Estimates, from a fitted model

ML-estimated band gap energy [eV]
CaAl0.0736Ga0.16Fe0.8464Si1.92O6, 3.3
Al3SbP2, 1.9
KSi2O6, 6.1
BiZnPTe, 0.56
RuS0.25Se1.75, 0.9
B6P0.92Ir0.08, 3.2
CsNi0.14Ge0.86Br3, 2.0
Co3Al2O8, 2.0
Cu2MgGeSe4, 1.6
SBr2O2, 3.9
Lu0.2Tm0.8VO4, 3.7
RbY0.2Fe0.8SiO4, 2.7
YBrO, 5.8
Tm3BS3O3, 2.7
Mo3InCsO8, 1.4
MnNa2I6O18, 2.4
MgFe2S4, 0.8
Cs0.7Rb0.3MnF3, 7.0
Na2ZnSi2Se6, 3.0
ErAg3Cl6 (P21/c), 3.7
Gd2Rb2Sb2S9, 2.1
Eu0.3Ba0.7O, 2.0
CuAl0.3In0.7Se2, 1.3
Pr0.9Tm0.1CoTe3, 0.10
BiZnRbSe3, 1.4
Fe0.41Ni0.6Se, 0.36
Hf0.03H7C2.97N3O5, 5.1
AgAu0.48Ga0.52O2, 1.5
TlP7, 1.3
Al2Ag2Bi2Se3Cl8, 2.0
Fe0.6V2.4P2O9, 1.7
RuO1.3S0.7, 1.6